Approximate values from a learned model for possibly hypothetical materials:

amorphous Si64La23Ta13 oxide; ML-HSE06 (remark: a learned potential made the glass); estimated gap with tail states: 5.5 eV
glassy Te-Al-Sb (15 at.% Al and 14 at.% Sb, balance Te); ML-HSE06 (remark: a learned potential made the glass); estimated gap without tail states: 1.3 eV
glassy SiAlLaON (17.2 at.% Si, 15.3 at.% Al, 6.6 at.% La, 48.1 at.% O and 12.8 at.% N); ML-r²SCAN (remark: a learned potential made the glass); estimated gap with tail states: 3.4 eV
amorphous Al54Si23La23 oxide; ML-HSE06 (remark: a learned potential made the glass); estimated gap with tail states: 5.5 eV
glassy aluminum scandium tantalum oxide (Sc/(Al+Sc+Ta) = 0.23, Ta/(Al+Sc+Ta) = 0.12); ML-r²SCAN (remark: a learned potential made the glass); estimated gap with tail states: 4.0 eV
glassy AlSiLaON (23.4 at.% Al, 10.3 at.% Si, 5.9 at.% La, 51.9 at.% O and 8.5 at.% N); ML-r²SCAN (remark: a learned potential made the glass); estimated gap with tail states: 3.5 eV
glassy silicon yttrium niobium oxide (Y/(Si+Y+Nb) = 0.37, Nb/(Si+Y+Nb) = 0.12); ML-HSE06 (remark: a learned potential made the glass); estimated gap with tail states: 4.9 eV
glassy As-Se-Te-Sb (29 at.% Se, 19 at.% Te and 11 at.% Sb, balance As); ML-HSE06 (remark: a learned potential made the glass); estimated gap without tail states: 1.7 eV
glassy AlSiScON (24.5 at.% Al, 12.4 at.% Si, 4.6 at.% Sc, 38.6 at.% O and 19.9 at.% N); ML-HSE06 (remark: a learned potential made the glass); estimated gap with tail states: 4.2 eV
glassy aluminum calcium silicon oxide (Ca/(Al+Ca+Si) = 0.28, Si/(Al+Ca+Si) = 0.08); ML-r²SCAN (remark: a learned potential made the glass); estimated gap with tail states: 4.1 eV
glassy Bi-Ge-Si (43 at.% Ge and 10 at.% Si, balance Bi); ML-r2SCAN+D3 (remark: a learned potential made the glass); estimated gap without tail states: 1.2 eV
glassy AlTaON (29.9 at.% Al, 10.5 at.% Ta, 37 at.% O and 22.7 at.% N); ML-HSE06 (remark: a learned potential made the glass); estimated gap with tail states: 3.6 eV
amorphous Si67La28Ti5 oxynitride with 33% N; ML-HSE06 (remark: a learned potential made the glass); estimated gap with tail states: 3.8 eV
glassy Te-S-Sb-Si (27 at.% S, 16 at.% Sb and 13 at.% Si, balance Te); ML-HSE06 (remark: a learned potential made the glass); estimated gap without tail states: 1.8 eV
glassy silicon tantalum oxide (Ta/(Si+Ta) = 0.32); ML-HSE06 (remark: a learned potential made the glass); estimated gap with tail states: 5.3 eV
glassy Se-Ge-Ga-Al (21 at.% Ge, 17 at.% Ga and 15 at.% Al, balance Se); ML-r2SCAN+D3 (remark: a learned potential made the glass); estimated gap without tail states: 1.8 eV